Surrogate-model predictions

compound & symmetry & case & theory & remark & result \\
\hline
anatase TiO2 & - & vacancy-assisted Te on O sites (with V_O) in the 0 charge state & ML-predicted r2SCAN & - & migration enthalpy 2.86 eV \\
CdTe & - & Ca on interstitial sites [+2], zinc-blende & ML-predicted HSE06 & - & diffusion barrier 0.93 eV \\
α-quartz SiO2 & - & 1NN complex of one S atom in place of a host O atom with the Sc-on-Si substitution & ML-estimated HSE06 & shallow levels aren't counted & transition level above valence band (0/-1) 3.24 eV \\
silicon & - & substitutional Bi on the Si site as a nearest neighbour of an interstitial Co atom & ML-estimated HSE06 & shallow levels aren't counted & (+2/+1) level measured from the valence band maximum 0.71 eV \\
cubic InP & F-43m & Si_In-Y_In complex & estimated HSE06 & - & complex binding energy for total charge +1 0.07 eV \\
beta-Si3N4 & P63/m & C replacing a N atom next to S on the N site & surrogate HSE06 & - & binding energy at E_F = the valence band's top -0.28 eV \\
fluorite CaF2 & - & nearest-neighbour pair of a single As atom replacing F and Re occupying one Ca site & ML-HSE06 & - & association energy for As_F(+3) + Re_Ca(+3) → As_F–Re_Ca(+6) -1.33 eV \\
wurtzite GaN & - & Ga_i interstitial beside Fe on the Ga site & estimated HSE06 & - & neutral complex dissociation energy 2.39 eV \\
α-Al2O3 & - & Hf_Al-Cu_i complex & estimated HSE06 & - & complex binding energy for total charge +1 0.75 eV \\
4H-SiC & - & N replacing a Si atom paired with a H interstitial & ML-predicted HSE06 & - & binding energy (positive if they attract) (between neutral defects) 3.13 eV \\
monoclinic HfO2 & P21/c & B at a site normally held by Hf paired with substitutional Mn on the Hf site at nearest-neighbour distance & ML-estimated HSE06 & shallow levels aren't counted & transition level above valence band (0/-1) 1.55 eV \\
wurtzite AlN & - & substitutional Sc on the Al sublattice paired with Zr substituting for Al & estimated HSE06 & - & binding energy for Sc_Al(0) + Zr_Al(-1) → Sc_Al–Zr_Al(-1) 0.58 eV \\